Approximate values: calculated results with some random noise added.

For reference, the approximate HSE06 (VASP, unrelaxed, k points: 2) change in electron Schottky barrier height for Al for Ge in plane 1 (site 4, with 3 Ti, 2 Ge and 1 Si as neighbours) at a contact of amorphous Ti0.50(Si,Ge)0.50 on Si0.5Ge0.5, sample 9 is 0.3 eV.
For a Sr–F defect pair (Sr_Hf–F_i) in baddeleyite-type hafnium oxide (remark: Sr_Hf–F_i can rearrange into a lower defect; F_i can rearrange into a lower defect), the binding energy (positive means attraction) for Fermi level in the middle of the gap at the approximate hybrid DFT (HSE06) level of theory is -0.2 eV.
Our approximate DFT (r2SCAN) estimate of the energy barrier for three-dimensional migration for migration of the N interstitial in zinc blende indium phosphide (charge state +1, unpaired electrons: 2) (remark: If the spin changes on the way, to 0 unpaired electrons, the barrier in r2SCAN could be as low as 1.08 eV; If the spin changes on the way, to 0 unpaired electrons, the barrier in HSE06 could be as low as 1.18 eV) is about 1.42 eV.
Entry for a Si–Sr defect pair (Si_Hf–Sr_Hf) in monoclinic HfZrO4 (HZO) (Pc, ordered arrangement of the alloy atoms): approximate PBE0 binding energy (positive means attraction) for Si_Hf^× + Sr_Hf′′ -> (Si_Hf–Sr_Hf)′′ = about 0.74 eV.
If approximate DFT (r2SCAN) is used for migration of the Ta interstitial in anatase titanium dioxide (charge state +5) (remark: In r2SCAN a form with the displaced host atom further from the guest, or the host further rearranged, lies up to 0.3 eV below the lowest compact form), the resulting energy barrier for three-dimensional migration is about 3.1 eV.
For germanium(100)/magnesium heptaboride (010), the conduction-band offset (Ge minus MgB7) expected from approximate r²SCAN+rVV10 with HSE06 band edges is about -0.6 eV.
Result for migration of the Pt interstitial in zircon-type hafnium silicate (charge state +2), approximate DFT (r2SCAN) level, three-dimensional diffusion barrier (upper limit): 2.6 eV.
Using approximate r²SCAN+rVV10, we find that the Wad (unrelaxed) for monolayer GeS on WSi2(110) (remark: the sheet didn't stay whole) is 1.77 J/m^2.
For the metastable trap depth Ec − Et (-4/-3) for an Al–Ga defect pair (Al_Zr–Ga_Hf) in monoclinic HfZrO4 (HZO) (Pc, ordered arrangement of the alloy atoms) (remark: some electrons of Al_Zr–Ga_Hf(-4) may be the host's own; the host may rearrange around Al_Zr–Ga_Hf(-4)), the approximate hybrid DFT (HSE06) value is about 0.7 eV.
Question: For migration of the Ge interstitial in β-gallium oxide (charge state +2), what is the migration barrier along [0 1 0] in approximate DFT (r2SCAN)? Answer: 1.26 eV.
